Neural-network predictions for known or invented materials:

We ran ML-r2SCAN+rVV10 on non-crystalline Co–H (55 at.% Co and 45 at.% H, ρ = 1.738 g/cm³) (remark: a learned potential made the glass) and found that its energy of formation ΔEf is 0.18 eV/atom.